In place of calculations or measurements, all entries below give a machine-learned model's estimate of what the named method would yield. Some random noise has been added.

The energy of segregation (dopant at the optimal interface site minus dopant in the semiconductor) obtained with ML-r2SCAN for NbB2 on Si(110) with interstitial O at the interface (remark: an idealized interface) is -0.4 eV.
The short answer is that the ML-r2SCAN solute segregation energy (energy with the dopant at its preferred interface site less that with it in the semiconductor) for interstitial H at the interface of RuZn3 on Si(001) (remark: an idealized interface) is -1.0 eV.
What does ML-HSE06 give for the binding energy (cost of moving the two defects far apart, all species neutral) of a substitutional Sr atom in the first coordination shell of substitutional Ru on the Si site in Si (Fd-3m)? 1.9 eV.
This section concerns the Ru_i defect next to one Ni atom in an interstitial position in Sc2O3 (Ia-3) (remark: all defects neutral), whose pairwise binding energy in ML-HSE06 is about 0.5 eV.
